Estimated by a model fitted to DFT

[estimated r2SCAN+rVV10] Fm-3m ErAs(100) on top of R-3m NaYS2(0001) (remark: this method failed a lab check: work of separation): W_sep = 0.4 J/m^2